Output of a DFT surrogate for known or invented materials

GaAs0.5Sb0.5/In0.3125Al0.6875As on GaP(001) by ML-HSE06 with spin–orbit coupling (remark: this method failed a lab check) → valence-band edge of GaAs0.5Sb0.5 above that of In0.3125Al0.6875As 1.0 eV
VS2/1L ZrS3 junction by ML-r²SCAN+rVV10 with HSE06 band edges (remark: this method failed a lab check) → n-type Schottky barrier height 0.9 eV
SnSe2O4 (space group C2/c), (11-1) facet, from the bulk band edges by ML-hybrid DFT (HSE06) → ionisation energy 6.7 eV
Nb3TeBrCl6 (space group P3m1), S interstitial (S_i) by an ML model of the study of a defect (r²SCAN+rVV10, against HSE06's band edges) (remark: further charges may be stable) → defect formation energy E_f (E_F at midgap, most favorable chemical potentials) 2.0 eV
melt-quenched amorphous (Y0.55La0.45)2O3 by ML-r²SCAN+rVV10 (remark: a learned potential made the glass) → formation energy per atom (E_form) -3.7 eV per atom
Li4Ge3SiO10 (space group P1), Si-site Nb (Nb_Si) by ML-r²SCAN with HSE06 band edges (remark: further charges may be stable) → (0/−) acceptor level above the valence band 5.2 eV
film of Pb(111) on MgWO4(−111) by ML-r²SCAN+rVV10 (remark: this method failed a lab check) → W_sep 0.3 J/m²
Cd2PbV2O8 (space group P-1), (001) facet by ML-DFT (r2SCAN) → ionisation energy 6.9 eV